These calculated values have been blurred a little, so none is exact.

Result for Ga₀.₁₂₅In₀.₈₇₅As/In₀.₆₂₅Al₀.₃₁₂₅Ga₀.₀₆₂₅As₀.₅P₀.₅, coherently strained to (001)-oriented In₀.₈₇₅Ga₀.₁₂₅As, approximate HSE06 + spin-orbit coupling level, hole barrier from the first layer into the second: about 0.2 eV.
With exchange and correlation described by approximate HSE06 + spin-orbit coupling, the hole barrier from the first layer into the second for Ge₀.₃₁₂₅Si₀.₆₈₇₅/Ge, coherently strained to (001)-oriented Ge is about -0.51 eV.
Entry for In0.1875Al0.8125As/In0.4375Al0.5625As on GaAs0.6875Sb0.3125(001): approximate HSE06 + spin-orbit coupling hole barrier from the first layer into the second = about -0.25 eV.
According to approximate HSE06 + spin-orbit coupling, the hole barrier from the first layer into the second for CdTe/Hg0.3125Mg0.6875Se0.1875Te0.8125 on CdTe(001) equals 0.2 eV.
Next is Mg₀.₇₅Hg₀.₂₅Se/Cd₀.₉₃₇₅Zn₀.₀₆₂₅S, coherently strained to (001)-oriented InP, where approximate HSE06 + spin-orbit coupling puts the hole barrier from the first layer into the second at 0.1 eV.
For GaAs₀.₇₅P₀.₀₆₂₅Sb₀.₁₈₇₅/In₀.₃₁₂₅Al₀.₆₈₇₅As₀.₆₈₇₅P₀.₃₁₂₅, coherently strained to (001)-oriented In₀.₆₈₇₅Al₀.₃₁₂₅P, the hole barrier from the first layer into the second at the approximate HSE06 + spin-orbit coupling level of theory is 0.64 eV.
According to approximate HSE06 + spin-orbit coupling, the hole barrier from the first layer into the second for InAs₀.₅P₀.₂₅Sb₀.₂₅/In₀.₈₁₂₅Al₀.₁₈₇₅P₀.₅₆₂₅Sb₀.₄₃₇₅, coherently strained to (001)-oriented InAs equals about 0.0 eV.
If approximate dielectric-dependent hybrid + spin-orbit coupling is used for β-AlGaO₃/β-Ga₀.₅Al₁.₅O₃, coherently strained to (001)-oriented β-AlGaO₃ (remark: this method failed a lab check: barrier for holes), the resulting hole barrier from the first layer into the second is about -0.01 eV.
Method: approximate HSE06 + spin-orbit coupling; property: hole barrier from the first layer into the second; structure: In0.4375Al0.5625As/InP on InP(001); value: about 0.1 eV.
Result for LaLu₀.₂₅Al₀.₇₅O₃/KTaO₃, coherently strained to (001)-oriented LaAl₀.₇₅Lu₀.₂₅O₃, approximate dielectric-dependent hybrid + spin-orbit coupling level, hole barrier from the first layer into the second: 0.7 eV.
When AlSb₀.₁₈₇₅P₀.₈₁₂₅/AlP₀.₁₂₅As₀.₈₇₅, coherently strained to (001)-oriented GaAs is treated with approximate HSE06 + spin-orbit coupling, the hole barrier from the first layer into the second is 0.34 eV.
